Output of a DFT surrogate for possibly hypothetical materials (not calculations).

At the ML-r2SCAN level, LaBi2Te4I in P63mc shows a r2SCAN electronic dielectric constant of 11.

According to ML-r2SCAN, V3NCoPd2Zn in P4mm has a G of 80 GPa.

According to ML-r2SCANh, LaTlS3 in P21/m, monoclinic has an ε_inf of 6.9.

At the ML-r2SCAN level, Cu and As on each other's sites in CuAl3As2Te2 in P-4m2 (charge: 0) shows a formation energy of a close antisite pair of 2.4 eV.

At the ML-r2SCAN level, KCuZnTiSe3S in P1 shows an effective mass of electrons of 3 m0.

At the ML-r2SCAN level, amorphous Mg44Al33As23 oxide (remark: a learned potential made the glass) shows a predicted E_gap (incl. tail states) of 3.6 eV.

At the ML-DD-RSH-CAM level, Zr_Y in YErAg2Se4 in Cmm2, orthorhombic (remark: further charges may be stable; 4f levels left out) shows a (+1/0) level relative to the valence band maximum of 1.4 eV.

At the ML-r2SCAN+U level, NaMnP3O9 in P-6c2, hexagonal shows a G of 33 GPa.

At the ML-HSE06+SOC level, Zn0.0625Mg0.9375S/Zn0.3125Cd0.6875S0.9375Se0.0625 on GaAs(001) (remark: this method failed a lab check) shows a conduction band discontinuity ΔEc (positive if higher in Zn0.3125Cd0.6875S0.9375Se0.0625) of -1.2 eV.

At the ML-r2SCAN level, the Re3Zr/a-ZrO2 interface, interfacial oxygen 2 nm⁻² (remark: a learned potential made the glass; this method failed a lab check) shows an EWF of 3.9 eV.

According to ML-r2SCAN, Li4SrN2 in I41/amd has a hole mass of 4 m0.

According to ML-r2SCAN+rVV10, a ZrPd3B(221) slab in Pm-3m, cubic has a work function of 4.4 eV.